According to ML-r2SCAN with HSE06 band edges, a N_O center in Mg3HgO4 [Cmmm] (remark: further charges may be stable) has a (+/0) CTL above the VBM of 0.73 eV. At the ML-r2SCAN with HSE06 band edges level, a H_i center in Zn3Mo2O9 [P2_1/m] (remark: further charges may be stable) shows a (+/0) CTL above the VBM of 3.33 eV. At the ML-r2SCAN+rVV10 with HSE06 band edges level, a Mg_Na center in Na2Se [Fm-3m] (remark: further charges may be stable) shows a (+/0) CTL above the VBM of 2.95 eV. At the ML-hybrid DFT (HSE06) level, Cu on Er's site in Ba5Er2Al2ZrO13 [P63/mmc] (remark: further charges may be stable; 4f levels left out) shows a (+/0) CTL above the VBM of 0.08 eV.